Estimates for ideal, clean interfaces

With ML-predicted r2SCAN+rVV10, we obtain for Pm-3n W(100) on Fm-3m NbN(100) an ideal work of separation of 3.64 J m⁻². Calculations on HfW2(111) with a PtTe(0001) overlayer with ML-predicted r2SCAN+rVV10 yield an ideal work of separation of 2.72 J m⁻². Calculations on SiC(110) (F-43m) with a Zn2SnO4(010) [spinel (110)] overlayer with ML-predicted r2SCAN+rVV10 yield an ideal work of separation of 4.63 J m⁻². With ML-predicted r2SCAN+rVV10, we obtain for SrHg(100) with a Ti6Ge5(010) overlayer an ideal work of separation of 1.94 J m⁻². With ML-predicted r2SCAN+rVV10, we obtain for Ag4SiO4(111) with a Pd7Se4(010) overlayer (remark: this method failed a lab check: work of separation) an ideal work of separation of 1.62 J m⁻². Calculations on Al(100) with a FeAl3Si2(100) overlayer with ML-predicted r2SCAN+rVV10 yield an ideal work of separation of 2.06 J m⁻². With ML-predicted r2SCAN+rVV10, we obtain for RuSb2(110) with a TaC(100) overlayer (remark: this method failed a lab check: work of separation) an ideal work of separation of 1.09 J m⁻². Calculations on TiTe2(0001) with a Ru7B3(0001) overlayer with ML-predicted r2SCAN+rVV10 yield an ideal work of separation of 2.34 J m⁻². With ML-predicted r2SCAN+rVV10, we obtain for I4/mcm CoSn2(110) on P63/mmc Os(10-11) an ideal work of separation of 3.87 J m⁻². Calculations on PrMg2(100) with an AuZn(100) overlayer with ML-predicted r2SCAN+rVV10 yield an ideal work of separation of 2.83 J m⁻². Calculations on P63/mcm Hf5Si3(10-10) on Fm-3m Pt(110) with ML-predicted r2SCAN+rVV10 yield an ideal work of separation of 6.19 J m⁻². Calculations on Ba4Sb2O(001) with a FeF2(001) overlayer with ML-predicted r2SCAN+rVV10 yield an ideal work of separation of 1.4 J m⁻².